Estimates, from a fitted model

For each compound: ML-estimated high-frequency relative permittivity; ML-estimated fundamental gap [eV]; ML-estimated enthalpy of formation [eV/atom]; ML-estimated Debye temperature Θ_D [K]
ScTa3O9: 4.95, 4.21, -3.27, 472
AlLi$_3$AsP: 7.0, 2.14, -0.83, 480
Cr$_2$MnTiP$_2$S$_{11}$: 7.4, 1.27, -0.80, 299
Mg2SnGeP4: 8.1, 1.98, -0.41, 373
Fe$_{0.84}$Cu$_{0.16}$Cr$_2$S$_4$ (iron copper chromium sulfide): 12.1, 0.91, -0.75, 380
NbOBr$_{1.5}$Cl$_{1.5}$: 4.37, 2.41, -1.67, 169